ML estimates (not calculations)

According to ML-r²SCAN, quasi-harmonic to first order, La₆WO₁₂ [R-3] has an α_V/3 at room temperature (r2SCAN) of 9 ×10⁻⁶ K⁻¹.
According to ML-r²SCAN+rVV10, Sr₂BeIn₆S₁₂ [Pc] has a mean linear CTE at room temperature of 11 ×10⁻⁶ K⁻¹.
According to ML-r2SCAN meta-GGA, Ba₄Mg₄SeO₇ [R-3] has a mean linear CTE at room temperature of 13 ×10⁻⁶ K⁻¹.
At the ML-r²SCAN, quasi-harmonic to first order level, CdIn₄As₄S [R3m] shows an α_V/3 at room temperature (r2SCAN) of 5 ×10⁻⁶ K⁻¹.
According to ML-r2SCAN meta-GGA, Sr₅Mn₂₄Ni₅PtAu [P1] has a mean linear CTE at room temperature of 15 ×10⁻⁶ K⁻¹.
At the ML-r²SCAN, quasi-harmonic to first order level, DyIr₆B₄ [P6/mmm] shows an α_V/3 at room temperature (r2SCAN) of 6 ×10⁻⁶ K⁻¹.
According to ML-r²SCAN, quasi-harmonic to first order, Y₂NiZn [Amm2] has an α_V/3 at room temperature (r2SCAN) of 13 ×10⁻⁶ K⁻¹.
According to ML-r²SCAN+rVV10, quasi-harmonic to first order, Rb₂NaVO₄ [P2₁/m] has an α_V/3 at room temperature (r2SCAN) of 23 ×10⁻⁶ K⁻¹.
According to ML-r²SCAN, quasi-harmonic to first order, ScRuPt [P-62m] has an α_V/3 at room temperature (r2SCAN) of 9 ×10⁻⁶ K⁻¹.
At the ML-r²SCAN, quasi-harmonic to first order level, CaMg2Cu2S5 [P-1] shows an α_V/3 at room temperature (r2SCAN) of 16 ×10⁻⁶ K⁻¹.
According to ML-r2SCAN meta-GGA, perovskite GdInO₃ has a mean linear CTE at room temperature of 8 ×10⁻⁶ K⁻¹.
According to ML-r²SCAN, quasi-harmonic to first order, K₅Tb₄Te₄O₁₆F [I-4] has an α_V/3 at room temperature (r2SCAN) of 13 ×10⁻⁶ K⁻¹.
According to ML-r²SCAN, quasi-harmonic to first order, Ca₁₂In₄Bi₃PdPt₃ [C2/c] has an α_V/3 at room temperature (r2SCAN) of 15 ×10⁻⁶ K⁻¹.
At the ML-r²SCAN, quasi-harmonic to first order level, OsAuAl [P4/nmm] shows an α_V/3 at room temperature (r2SCAN) of 10 ×10⁻⁶ K⁻¹.
At the ML-r2SCAN meta-GGA level, Sc₃O₄ [Immm] shows a mean linear CTE at room temperature of 8 ×10⁻⁶ K⁻¹.
At the ML-r²SCAN, quasi-harmonic to first order level, La₄Ir₆O₁₉ [I23] shows an α_V/3 at room temperature (r2SCAN) of 7 ×10⁻⁶ K⁻¹.